Surrogate-model predictions

surrogate r2SCAN+rVV10 predicts that Pm3̄m HoMg(100) grown on Im3̄m Cr(100) has a W_sep of 2.51 J/m².
surrogate r2SCAN+rVV10 gives P6̄m2 TaN(112̄0) grown on R3̄m MgAl₂Se₄(0001) (remark: this method failed a lab check: work of separation) a W_sep of 0.71 J/m².
surrogate r2SCAN+rVV10 predicts that Im-3m Ta(111) on F-43m ZnSe(111)B (remark: this method failed a lab check: work of separation) has a W_sep of 2.36 J/m².
surrogate r2SCAN+rVV10 gives P6₃mc GaN(101̄0) grown on I4/mmm Ba₄Sb₂O(001) a W_sep of 1.52 J/m².
surrogate r2SCAN+rVV10 predicts that F4̄3m LiZnP(110) grown on Cmc2₁ BaMgF₄(010) has a W_sep of 0.89 J/m².
surrogate r2SCAN+rVV10 gives Pm3̄m NdZn(110) grown on I4̄2d AgGaTe₂(110) (remark: this method failed a lab check: work of separation) a W_sep of 1.57 J/m².
surrogate r2SCAN+rVV10 gives P6₃/mmc Os(0001) grown on I4/mcm CoSn₂(100) a W_sep of 2.71 J/m².
surrogate r2SCAN+rVV10 gives Pnnm In₄Se₃(010) grown on F4̄3m GaSb(100) a W_sep of 0.33 J/m².
surrogate r2SCAN+rVV10 predicts that Pm-3m MgAg(110) on Pm-3m TiTc(111) has a W_sep of 2.7 J/m².
surrogate r2SCAN+rVV10 predicts that P3̄m1 Ag₂F(101̄0) grown on P4/mmm TiAl(101) has a W_sep of 3.2 J/m².
surrogate r2SCAN+rVV10 gives Fddd TiSi₂(001) grown on F4̄3m CdS(111)A (remark: this method failed a lab check: work of separation) a W_sep of 1.33 J/m².
surrogate r2SCAN+rVV10 gives F-43m CdTe(110) on Fd-3m C(111) a W_sep of 1.44 J/m².